- LiCoBrCl$_{3}$ (P1, No. 1): ML-hybrid DFT (HSE06) predicted band gap 2.02 eV
- AgPdTlF$_{6}$ (P-31c, No. 163): ML-r2SCAN+U hole mass 6.2 m_e
- junction between BiAlxY1−xO3 (x = 0.75) and CaZrO3, pseudomorphic on La0.5Y0.5ScO3(001): an ML model of a dielectric-dependent hybrid with spin–orbit coupling (remark: this method failed a lab check) electron barrier from the first layer into the second 1.99 eV
- In0.9375Ga0.0625As/In0.5Al0.5As0.125P0.875 on InP(001): ML-HSE06 with spin–orbit coupling (remark: this method failed a lab check) hole barrier from the first layer into the second 0.62 eV
- SnGeP4 (Pbam), (100) surface: ML-DFT (r2SCAN) ionization energy 5.49 eV
- ScTiSi (I4/mmm, No. 139), (001) face: ML-DFT (r2SCAN) work function 3.07 eV
- CoMnO2 (R-3m), Co and Mn on each other's sites, charge: 0: ML-r2SCAN+U energy to exchange two nearby atoms 0.46 eV
- Na4MgNi3O8 (C2/c), (311) surface: ML-DFT (r2SCAN) adsorption energy of Cl by r2SCAN -0.47 eV
- Th$_{2}$N$_{2}$Te(101) [I4/mmm]/SrBr$_{2}$(001) [P4/n] stack: ML-r2SCAN+rVV10 with HSE06 band edges valence offset (film less substrate) 2.72 eV
- TlLaMgBr$_{6}$ (P-31c, No. 163): ML-r2SCAN+rVV10 hole mass 0.92 m_e
- La$_{3}$BeYS$_{7}$ (P6$_{3}$, No. 173): ML-r2SCAN and HSE06 static dielectric constant 17.3
- CuSe$_{2}$ on SiGe(100): ML-r2SCAN with HSE06 band edges (remark: this method failed a lab check) electron barrier 0.48 eV
- ScRuB (C2/c, No. 15), (133) face: ML-DFT (PBEsol) surface energy 2.22 J/m²
- AsS$_{2}$ (P-3m1, No. 164): ML-DFT (r2SCAN) predicted band gap 0.00 eV
- Ir4SnSb2 (P63/mmc), (11-20) surface: ML-DFT (r2SCAN) surface energy 1.41 J/m²
- junction between SrHfO$_{3}$ and NaSbO$_{3}$ on a (001) NdGaO$_{3}$ substrate: an ML model of a dielectric-dependent hybrid with spin–orbit coupling (remark: this method failed a lab check) electron barrier from the first layer into the second -3.36 eV
- CaCuNi$_{14}$O$_{16}$ (Pmmm, No. 47), at 300 kelvin: ML-DFT (r2SCAN) isotopically pure lattice thermal conductivity 17.7 W/(m K)
- amorphous Si88Ru6Ta6 oxide: an ML model of a learned potential density 2.57 g/cm³
- Li$_{3}$Tc$_{4}$HgNF (Pm-3m, No. 221): ML-hybrid DFT (HSE06) predicted band gap 0.00 eV
- GaW on a-HfSiO$_{4}$, with 4.5 O/nm² at the interface: ML-DFT (r2SCAN) (remark: a learned potential made the glass) unrelaxed work of separation 1.31 J/m²
- UP2O10Se(10-1) (No. 2): ML-r2SCAN+rVV10 surface energy 0.36 J/m²
- BaCuCr2O8 (P-1): ML-r2SCAN+U electron effective mass 14.2 electron masses
- Ca3CrN3 (Cmcm): ML-DFT (r2SCAN) formation energy -1.09 eV per atom
- Ag4HoP2(10-1) (No. 14): ML-DFT (r2SCAN) work function 4.33 eV
- Cs$_{2}$Rb$_{2}$RhO$_{4}$ (C2/m, No. 12): ML-DFT (r2SCAN) hole mass 22.9 m_e
- LaGeSe glass (atomic ratio La:Ge:Se = 13:62:25): ML-r2SCAN with HSE06's shift (remark: a learned potential made the glass; this method failed a lab check) predicted Tauc gap 0.82 eV
- Al$_{2}$Ga$_{3}$Si$_{5}$Te$_{5}$Se$_{5}$ (P6$_{3}$mc, No. 186): ML-r2SCAN+D4 bulk modulus 27.5 GPa
- Ba$_{2}$OTe(001) [P4/nmm]/BiOBr(001) [P4/nmm] interface: ML-r2SCAN+rVV10 (remark: this method failed a lab check) work of separation 0.28 J/m²
- In$_{8}$As$_{7}$Ir$_{2}$N$_{2}$ (Pmm2, No. 25): ML-DFT (r2SCAN) mean linear thermal expansion at 300 K 6.1 ppm/K
- YScTi2N4 (Imma): ML-DFT (r2SCAN) predicted band gap 0.00 eV
- Au$_{4}$Ga (I4/mmm, No. 139), (100) face: ML-DFT (r2SCAN) work function 4.81 eV
- Cu$_{15}$Si$_{3}$Te$_{2}$Pt$_{4}$ (Pbam, No. 55): ML-DFT (r2SCAN) formation energy -0.18 eV per atom